# A fitted model's guesses for real and hypothetical materials

Calculations on a-Te₈₄La₁₆ with ML-r²SCAN+rVV10 (remark: a learned potential made the glass) yield a formation energy of -0.3 eV/atom.
With ML-r²SCAN+rVV10, we obtain for a-Se₄₂Te₃₄Ge₁₇S₇ (remark: a learned potential made the glass) a formation energy of -0.1 eV/atom.
With ML-r²SCAN+rVV10, we obtain for a-CaO-P₂O₅-SiO₂ (molar ratio 70.4:23.5:6.2) (remark: a learned potential made the glass) a formation energy of -3.1 eV/atom.
With ML-r²SCAN+rVV10, we obtain for a-Ga₂O₃-ZnO-WO₃-SiO₂ (molar ratio 22.7:29.4:27:20.9) (remark: a learned potential made the glass) a formation energy of -2.2 eV/atom.